# Machine-learning estimates for known or invented materials (not calculations)

* Dy₂CuC₄O₁₂ (space group P1̄): ML-DFT (r2SCAN) elastic constant (C11) 161 GPa
* Ag₂Ir₃O₉ (space group I23): ML-DFT (r2SCAN) elastic constant (C11) 233 GPa